These calculated values have been blurred a little, so none is exact

With approximate hybrid DFT (HSE06), we obtain for the carbon–hydrogen complex (C_O–Hᵢ) in ferroelectric orthorhombic hafnium(IV) oxide a binding energy Eb (neutral defects, energy released on pairing) of 3.96 eV. With approximate hybrid DFT (HSE06), we obtain for the phosphorus–phosphorus complex (PSi–PSi) in 4H-carborundum (P6₃mc) a binding energy Eb ((P_Si–P_Si)•• formed from P_Si• + P_Si•, energy released on pairing) of -0.28 eV. Calculations on the carbon–germanium complex (CGa–GeGa) in wurtzite gallium mononitride with approximate hybrid DFT (HSE06) yield a binding energy Eb ((C_Ga–Ge_Ga)•• formed from C_Ga• + Ge_Ga•, energy released on pairing) of -0.18 eV. Calculations on the fluorine–germanium complex (FO–GeZr) in monoclinic zirconium(IV) oxide with approximate hybrid DFT (HSE06) yield a binding energy Eb (EF at the CBM, energy released on pairing) of 0.15 eV. Calculations on the boron–tin complex (BSi–SnSi) in low quartz (silicon(IV) oxide) with approximate hybrid DFT (HSE06) yield a binding energy Eb ((B_Si–Sn_Si)′ formed from B_Si′ + Sn_Si×, energy released on pairing) of 0.18 eV. With approximate hybrid DFT (HSE06), we obtain for the nitrogen–nitrogen complex (Nᵢ–Nᵢ) in w-aluminium nitride a binding energy Eb ((Nᵢ–Nᵢ)× formed from Nᵢ× + Nᵢ×, energy released on pairing) of 1.56 eV. With approximate hybrid DFT (HSE06), we obtain for the gallium–tantalum complex (GaHf–TaHf) in ordered Hf₀.₅Zr₀.₅O₂ (Pc) (ordered alloy) a binding energy Eb ((Ga_Hf–Ta_Hf)′′ formed from Ga_Hf′ + Ta_Hf′, energy released on pairing) of 0.02 eV.